bilayer PbAs2Te4 by ML-r2SCAN+rVV10 (remark: this method failed a lab check) → energy per unit area required to separate the layers 0.342 J/m^2
bilayer VPS4 by ML-r2SCAN+rVV10 (remark: this method failed a lab check) → energy per unit area required to separate the layers 0.246 J/m^2
bilayer NbFeSe3 by ML-r2SCAN+rVV10 (remark: this method failed a lab check) → energy per unit area required to separate the layers 0.325 J/m^2
bilayer MnS2 by ML-r2SCAN+rVV10 (remark: this method failed a lab check) → energy per unit area required to separate the layers 0.301 J/m^2